Ni₅As in C2/m, No. 12 / ML-r²SCAN / imaginary part of the dielectric constant due to interband transitions at 3 eV: 10.7
Sn₃Ca₇N₂ in Cmmm, No. 65 / ML-r²SCAN / dip reflectivity R_dip: 36.1 %
amorphous Ge₂₀Sb₁₉Se₆₁ / ML-r2SCAN+rVV10 (remark: a learned potential made the glass) / average bond length: 2.498 Å
SrSi₂B₆ in Immm, No. 71 / ML-r²SCAN / electrical resistivity times electron MFP: 28.6 ×10⁻¹⁶ Ω m²
CrCs₂O₄ in Pnma, No. 62 / ML-r²SCAN / intensity of the strongest infrared line: 841 km/mol
Sr₂SiMoHF₁₂ in Cc, No. 9 / ML-r2SCAN+U / average volume per atom: 13.1 A^3/atom
Pb₂SnTi₇Sr₁₄O₃₁ in F-43m, No. 216 / ML-r2SCAN+U / B: 109 GPa
Cu4AuIn5 in P4/mmm / ML-r²SCAN / hyperbolic bandwidth: 0.000 eV